Estimates for ideal, clean interfaces

| Formula | Theory | Remark | Interface separation energy [J/m²] |
|---|---|---|---|
| Pmmn CuTe(001) on P63mc PbI2(0001) [4H polytype] | ML-estimated r²SCAN+rVV10 | this method failed a lab check: work of separation | 0.2 |
| Im-3m Mo(110) on Cmcm Pd3S(001) | ML-estimated r²SCAN+rVV10 | - | 3.56 |